Approximate values from a learned model for possibly hypothetical materials (not calculations):

When Co2NiCuO [P4/mmm] is calculated with ML-r2SCAN, the estimated band gap Eg is 0.0 eV.